Machine-learning estimates, not calculations

When a complex of Mg in place of one Ga atom and an Y_Ga substitution in β-Ga2O3 is calculated with ML-predicted HSE06 (remark: shallow levels aren't counted), the +1/0 level, VBM-referenced is 0.53 eV.
When the Ge-on-Al substitution adjacent to Re on the Al sublattice in alpha-Al2O3 is calculated with ML-predicted HSE06 (remark: shallow levels aren't counted), the +3/+2 level, VBM-referenced is 2.49 eV.
We ran ML-HSE06 on a complex of substitutional Ta on the Hf site and W at a site normally held by Hf at nearest-neighbour separation in monoclinic HfO2 (remark: shallow levels aren't counted) and found that its transition level above valence band (-1/-2) is 5.34 eV.
We ran ML-HSE06 on the Ca_Al-La_Al complex in wurtzite AlN (remark: shallow levels aren't counted) and found that its location of ε(+2/+1) above the valence band edge is 0.19 eV.
We ran surrogate HSE06 on La substituting for B and the O-on-N substitution on neighbouring sites in h-BN in P63/mmc (remark: shallow levels aren't counted) and found that its 0/-1 charge-state transition energy above the VBM is 5.03 eV.
When interstitial Mn next to interstitial Si in diamond cubic Si in Fd-3m is calculated with ML-predicted HSE06 (remark: shallow levels aren't counted), the transition level above valence band (+1/0) is 0.91 eV.
When Cl on N's site next to interstitial Ga in wurtzite GaN in P63mc is calculated with ML-estimated HSE06 (remark: shallow levels aren't counted), the thermodynamic +1/0 level above the valence band is 3.14 eV.
When the Si_Zr substitutional defect adjacent to substitutional Sn on the Zr site in monoclinic ZrO2 is calculated with estimated HSE06 (remark: shallow levels aren't counted), the energy of the +1/0 transition above the valence band top is 0.76 eV.
When Be on the Zr sublattice with W at a site normally held by Hf as its nearest neighbour in HfZrO4 in Pc (an ordered alloy) is calculated with ML-predicted HSE06 (remark: shallow levels aren't counted), the transition level above valence band (-1/-2) is 3.93 eV.
We ran estimated HSE06 on the P_C-V_C pair in 4H-SiC (remark: shallow levels aren't counted) and found that its position of the 0/-1 level above the VBM is 2.23 eV.
We ran ML-estimated HSE06 on the C_i defect adjacent to Cl at an interstitial site in diamond (remark: shallow levels aren't counted) and found that its ε(+1/0) referenced to the valence band edge is 2.19 eV.
When silver at a zinc site next to tin at an indium site in crystalline InGaZnO4, with Ga and Zn ordered in rows is calculated with surrogate HSE06 (remark: shallow levels aren't counted), the +2/+1 level relative to the VBM is 0.02 eV.
When a nearest-neighbor pair of a H atom at an interstitial site and substitutional Mn on the Y sublattice in bixbyite Y2O3 is calculated with ML-predicted HSE06 (remark: shallow levels aren't counted), the transition level above valence band (+2/+1) is 1.34 eV.
When indium on the germanium site paired with a nitrogen atom occupying an oxygen site in rutile GeO2 is calculated with ML-predicted HSE06 (remark: shallow levels aren't counted), the location of ε(+2/-1) above the valence band edge is 0.97 eV.
We ran surrogate HSE06 on Sc at a site normally held by Si in the first coordination shell of one Mn atom in place of a host Si atom in β-Si3N4 (remark: shallow levels aren't counted) and found that its transition level above valence band (-1/-2) is 2.74 eV.
We ran ML-estimated HSE06 on a complex of C in place of one O atom and an O_i interstitial in low quartz (SiO2) (remark: shallow levels aren't counted) and found that its ε(-1/-2) above the valence band maximum is 6.69 eV.